Within ML-r²SCAN, the GaSb(110)–LuSi interface is found to have an interface energy E_int of 0.37 J/m².

the GaN(0001̄)–Mo₂N interface was studied in ML-r²SCAN, where its interface energy E_int equals 1.16 J/m².

Within ML-r²SCAN, the H-terminated diamond(001)–YSb interface is found to have an interface energy E_int of 1.33 J/m².

Within ML-r²SCAN, the SiGe(110)–Pd₂Si interface is found to have an interface energy E_int of 0.96 J/m².

Within ML-r²SCAN, the GaP(110)–Mo₂B interface is found to have an interface energy E_int of 1.44 J/m².

Within ML-r²SCAN, the 4H-SiC(0001̄)–CuGa₂ interface is found to have an interface energy E_int of 1.37 J/m².

Within ML-r²SCAN, the Si(001)–ZrIr₂ interface, with segregated Sn is found to have an interface energy E_int of 0.17 J/m².

Hf2Ni on N-terminated diamond(001) was studied in ML-r²SCAN, where its interface energy E_int equals 1.34 J/m².